Surrogate-model predictions

When a nearest-neighbor C_Si–Ga_C pair in 4H-silicon carbide is calculated with ML-predicted HSE (remark: shallow levels aren't counted), the (+/2+) thermodynamic transition level above the valence band edge is 0.27 eV.